Values estimated by a neural network for real and hypothetical materials (not simulated directly)

[ML-r2SCAN+rVV10] CuSn2AlTe4 (I-42m), (101) surface: surface formation energy = 0.32 J m⁻²
[ML-r²SCAN] cubic NaNpF6 (Fm-3m), (100)-oriented surface: surface formation energy = 0.17 J m⁻²
[ML-r²SCAN] tetragonal BN2P (I-42d), (100)-oriented surface: surface formation energy = 1.48 J m⁻²
[ML-r²SCAN] orthorhombic Na2CdSiS4 (Pmn21), (010)-oriented surface: surface formation energy = 0.22 J m⁻²